Predictions of a model fitted to DFT

Y₅Si₂B₈ in P4/mbm; ML-r2SCAN; shear modulus: 107 GPa
ErInAg₂Pt₂ in I2₁2₁2₁; ML-r2SCAN (remark: 4f levels left out); estimated band gap: 0.00 eV
In₀.₅Al₀.₁₈₇₅Ga₀.₃₁₂₅P/Al₀.₆₈₇₅Ga₀.₃₁₂₅As₀.₈₇₅P₀.₁₂₅ heterojunction, coherently strained to (110)-oriented GaAs; ML-HSE06+SOC (remark: this method failed a lab check); hole barrier from the first layer into the second: -0.15 eV
Ba₃Ca₅MgO₉ in R-3m; ML-r2SCAN, quasi-harmonic to first order; mean linear thermal expansion at 300 K by r2SCAN: 14.0 10⁻⁶/K
rhombohedral PtCoO₂(0001)/monoclinic Y₂SiO₅(10-1) contact; ML-r2SCAN+rVV10 with HSE06 band edges (remark: this method failed a lab check); electron barrier: 2.91 eV
MgZn5 in P6/mmm; ML-HSE06; estimated band gap: 0.00 eV
CsGa(SeO₄)₂ (401) surface in C2/m, from the bulk band edges; ML-HSE06; ionization potential: 9.28 eV
MgAlGaI8 in P-1; ML-r2SCAN+rVV10; mean electron effective mass: 1.23 electron masses
TaSe₂ contact to single-layer ZrSe₂; ML-r2SCAN+rVV10; unrelaxed work of separation: 0.26 J/m²
Hf₃Ta₃Nb₆FeCo₆ in Amm2; ML-r2SCAN; estimated band gap: 0.00 eV
SrGeO₃/KNbO₃ heterojunction, coherently strained to (001)-oriented SrTiO₃; an ML model of a dielectric-dependent hybrid+SOC (remark: this method failed a lab check); electron barrier from the first layer into the second: 0.59 eV
CrB in contact with ZnS(001); ML-r2SCAN; interface energy: 2.31 J/m²
Sc₈Al₁₄In₆Cu₁₃ in P-1; ML-HSE06; estimated band gap: 0.00 eV
Sr₃Pd₃Zn (130) surface in Cmcm; ML-RPBE; adsorption energy of H by RPBE: -0.32 eV
CdCuSi₂As₄ in C2/c; ML-HSE06; estimated band gap: 0.00 eV
SrMg₂SiS in P6₃mc, Cs_Sr center; an ML model of the study of a defect (r2SCAN, against HSE06's band edges) (remark: further charges may be stable); defect's formation energy in mid-gap, under the growth that favours it: 1.32 eV
Hf₂Cu in contact with diamond(110); ML-r2SCAN; interface energy: 2.71 J/m²
CuInS in Imma; ML-r2SCAN+rVV10; bulk modulus: 49.7 GPa
Ba₂TiWO₆ in I4/mmm; ML-r2SCAN+U; hole mass: 2.42 m_e
Sr₃Be₃Br₄F₈ in Imm2; ML-r2SCAN+rVV10; shear modulus: 21.1 GPa
a-SiO₂/(In,Sm)Ox/a-HfO₂ (In:Sm = 50:50 in the interlayer); ML-r2SCAN (remark: a learned potential made the glass; this method failed a lab check; the HfO2 is largely crystalline); threshold shift: -0.321 V
B8 BeSe (0001) surface; ML-RPBE; adsorption energy of CO by RPBE: -0.40 eV
La₃AlC₃ in P2₁/c, v_Al (q = 0) center, Al-rich limit; ML-r2SCAN; formation energy: 2.06 eV
cubic CuS₂(100)/orthorhombic AlGaN₂(010) [wurtzite (10-10)] contact; ML-r2SCAN+rVV10 with HSE06 band edges (remark: this method failed a lab check); electron barrier: 2.49 eV
Zn₃Co gate electrode on a-Al₂O₃; ML-r2SCAN (remark: a learned potential made the glass); unrelaxed work of separation: 0.77 J/m²
La₈Ta₉Se₁₂ (112) surface in I-42d; ML-r2SCAN; surface energy: 0.96 J/m²
Sc3Se3S in C2/m; ML-r2SCAN+rVV10; bulk modulus: 73 GPa
PrVO₄ in F222; ML-r2SCAN+rVV10; formation energy: -3.26 eV per atom
CaC₂ in C2/c, v_Ca (q = 0) center, Ca-rich limit; ML-r2SCAN; formation energy: 4.87 eV
ZnV₂O₆ in I-4m2; ML-r2SCAN; static dielectric constant: 15.2
SnMo₇Se₈S₈ in P-6m2; ML-QSGW; estimated band gap: 0.57 eV
LuNiAl2 in Cmcm, (010) surface; ML-r2SCAN; surface energy: 1.63 J/m²